Machine-learning estimates, not calculations

cubic YH₂ (111) covered by hexagonal ZrTe (101̄0); estimated r2SCAN+rVV10; work of separation: 1 J/m2
cubic Cu₃TaTe₄ (100) covered by cubic NaCl (100); estimated r2SCAN+rVV10; work of separation: 0.4 J/m2
Sr (111) coating on OsO₂ (110); estimated r2SCAN+rVV10 (remark: this method has passed no lab check, and failed one on pairs that react); work of separation: 2.9 J/m2
F-43m InSb(100) on I41/amd Mg2NF(001); estimated r2SCAN+rVV10; work of separation: 0.6 J/m2
Pb (001) coating on Ti-terminated CaTiO₃ (010); estimated r2SCAN+rVV10 (remark: this method failed a lab check: a work of adhesion's change between two substrates); work of separation: 0.5 J/m2
hexagonal LaSeF (101̄2) covered by orthorhombic GeS (100); estimated r2SCAN+rVV10; work of separation: 0.7 J/m2
orthorhombic KCuO₂ (010) covered by orthorhombic AlInN₂ (110) [wurtzite (10-10)]; estimated r2SCAN+rVV10; work of separation: 0.5 J/m2
tetragonal SnO₂ (110) covered by orthorhombic Na₂PtO₂ (011); estimated r2SCAN+rVV10; work of separation: 1 J/m2